According to ML-r²SCAN+rVV10, TlNiF6 (R-3) has a hole effective mass of 3.6 m0. According to ML-r²SCAN with hybrid band edges, amorphous Ge0.8Hf0.2O1.2 on InAs (remark: a learned potential made the glass; this method failed a lab check) has a conduction-band offset ΔEc (barrier for electrons) of 2.53 eV. According to ML-r²SCAN+rVV10 with HSE06 band edges, P6/mmm NdGa2(10-12) on R-3 La4Ti3O12(0001) (remark: this method failed a lab check; 4f levels left out) has an n-SBH of 0.35 eV. At the ML-r²SCAN+rVV10 level, amorphous Zr27.5Ba8.7O63.8 (remark: a learned potential made the glass) shows an E of 97 GPa.